Estimates, from a fitted model

# ML-estimated bandgap [electronvolts]; ML-estimated volume per atom [Å³ per atom]; ML-estimated highest optical phonon frequency [cm⁻¹]
As<sub>4</sub>S<sub>15</sub>Sr<sub>9</sub> | 2.68, 26, 380
Tb<sub>4</sub>Ti<sub>0.9</sub>Co<sub>0.1</sub>Se<sub>4</sub>O<sub>4</sub> | 0.26, 18.9, 560
Ba<sub>0.9</sub>Eu<sub>0.1</sub>B<sub>6</sub> | 1.94, 11.1, 1200
Te0.7Ir0.3O2 (P42/mnm) | 1.51, 14.0, 800
MgNa<sub>2</sub>S<sub>6</sub>Si<sub>2</sub> | 3.75, 22, 590
Tm2S0.97W0.03O2 | 4.32, 15.7, 500
Fe<sub>2</sub>GdLaO<sub>6</sub> | 2.10, 11.9, 670
Ba<sub>3</sub>Bi<sub>2</sub>Se<sub>8</sub>Sn | 0.87, 31, 220